Estimates, from a fitted model

Table. ML-estimated E_g [eV].
SrAg2GeO4, 2.1
Ce2S5, 1.9
TlP2Cl3O13, 4.8
Co3AsS4Br, 1.5
KCuC3S3O3, 2.4
K2LiSbS4, 2.8
Li2CaSnSe4, 2.2
Ba5Al2Ni2O10, 2.8
MgTeGeO6 [P312], 4.5
Li2Cd3(SeS3)4, 2.3
Li2Al2SiTe6, 2.1
AgCuIn2S4, 1.5
KCdC3Se3N3, 3.7
K2Mn0.02Re0.98H9, 5.5
AgPtSe2 [I-42d], 0.49
TlIn0.75Sm0.25O2, 2.6